Estimated by a model fitted to DFT

Q: What does surrogate r2SCAN+rVV10 give for an AcH2 (111)/V3B4 (001) stack?
A: The work of separation (WoS) is 2 J/m².

Q: What does surrogate r2SCAN+rVV10 give for an YScO3 (001)/LaOF (100) stack?
A: The work of separation (WoS) is 1.6 J/m².

Q: What does surrogate r2SCAN+rVV10 give for a TiTe2 (0001)/Zr3AlN (021) stack?
A: The work of separation (WoS) is 1.6 J/m².

Task: estimate the surrogate r2SCAN+rVV10 result for P6/mmm ZrB2(0001) on R-3m PdCoO2(01-12).
Answer: work of separation (WoS) 4.4 J/m²

Task: estimate the surrogate r2SCAN+rVV10 result for a HoHg (110)/ZnCl2 (010) stack (remark: this method failed a lab check: work of separation).
Answer: work of separation (WoS) 1.5 J/m²

Q: What does surrogate r2SCAN+rVV10 give for I4/mmm Gd2BiO2(001) on Pnma TiB(001)?
A: The work of separation (WoS) is 2.9 J/m².

Q: What does surrogate r2SCAN+rVV10 give for an Au (100)/Ba2ZrO4 (110) stack (remark: this method failed a lab check: work of separation)?
A: The work of separation (WoS) is 0.9 J/m².

Q: What does surrogate r2SCAN+rVV10 give for a Ti4O5 (001)/Hf (10-10) stack?
A: The work of separation (WoS) is 2.8 J/m².